According to ML-r2SCAN+rVV10, a-LaTaNbOx (La:Ta:Nb = 51:30:19) (remark: a learned potential made the glass) has a density of 6.56 g/cm3.
According to ML-r2SCAN+rVV10, amorphous S85Sn15 oxide (remark: a learned potential made the glass) has a density of 3.27 g/cm3.
According to ML-r2SCAN+rVV10, a-Te-Si-Zr-Al-O-N (cation ratio Te:Si:Zr:Al = 34:31:25:10, N/(N+O) = 0.5) (remark: a learned potential made the glass) has a density of 4.64 g/cm3.
According to ML-DFT-r2SCAN, Y–Hf–Fe metallic glass (49 at.% Y, 36 at.% Hf and 15 at.% Fe) (remark: a learned potential made the glass) has a density of 7.78 g/cm3.
According to ML-DFT-r2SCAN, Zr–Ni–Ti–P metallic glass (45 at.% Zr, 27 at.% Ni, 10 at.% Ti and 18 at.% P) (remark: a learned potential made the glass) has a density of 6.58 g/cm3.
According to ML-r2SCAN+rVV10, a-Zr-B-Mg-Ti-O-N (cation ratio Zr:B:Mg:Ti = 45:24:20:11, N/(N+O) = 0.2) (remark: a learned potential made the glass) has a density of 4.32 g/cm3.
At the ML-r2SCAN+rVV10 level, a-SiSrAlOx (Si:Sr:Al = 73:19:8) (remark: a learned potential made the glass) shows a density of 2.78 g/cm3.
At the ML-r2SCAN+rVV10 level, a-Ge–As–Se (18 at.% Ge, 22 at.% As and 60 at.% Se) (remark: a learned potential made the glass) shows a density of 4.26 g/cm3.